| compound | symmetry | theory | result |
|---|---|---|---|
| La$_{6}$Mg$_{6}$GaCu$_{10}$Ge | #65 | ML-r2SCAN | α$_{V}$/3 at 300 K 15.8 10⁻⁶/K |
| Nb$_{3}$Cd$_{7}$GaCo$_{12}$W$_{3}$ | #194 | ML-r2SCAN, quasi-harmonic to first order | α$_{V}$/3 at 300 K (r2SCAN) 10.7 10⁻⁶/K |
| AcN$_{2}$ | #139 | ML-r2SCAN, quasi-harmonic to first order | α$_{V}$/3 at 300 K (r2SCAN) 13.3 10⁻⁶/K |
| Ti$_{3}$InC | #221 | ML-r2SCAN | α$_{V}$/3 at 300 K 6.5 10⁻⁶/K |
| Fe$_{3}$Co$_{3}$Pb$_{2}$ | #160 | ML-r2SCAN | α$_{V}$/3 at 300 K 16.5 10⁻⁶/K |
| Tm$_{4}$ZrN$_{5}$ | #87 | ML-r2SCAN, quasi-harmonic to first order | α$_{V}$/3 at 300 K (r2SCAN) 7.3 10⁻⁶/K |
| SrY$_{6}$In$_{3}$Ga$_{4}$Ni$_{4}$ | #38 | ML-r2SCAN, quasi-harmonic to first order | α$_{V}$/3 at 300 K (r2SCAN) 13.3 10⁻⁶/K |
| Au$_{2}$GaTe$_{3}$ | #9 | ML-r2SCAN, quasi-harmonic to first order | α$_{V}$/3 at 300 K (r2SCAN) 8.0 10⁻⁶/K |
| DyZr$_{3}$N$_{2}$ | #68 | ML-r2SCAN, quasi-harmonic to first order | α$_{V}$/3 at 300 K (r2SCAN) 6.5 10⁻⁶/K |
| Ta$_{8}$Tl$_{3}$Ag$_{21}$Se$_{32}$ | #215 | ML-r2SCAN, quasi-harmonic to first order | α$_{V}$/3 at 300 K (r2SCAN) 12.6 10⁻⁶/K |
| Zr$_{3}$Al$_{4}$Si$_{6}$ | #166 | ML-r2SCAN | α$_{V}$/3 at 300 K 9.0 10⁻⁶/K |
| Mg$_{3}$YRhO$_{6}$ | #167 | ML-r2SCAN | α$_{V}$/3 at 300 K 11.2 10⁻⁶/K |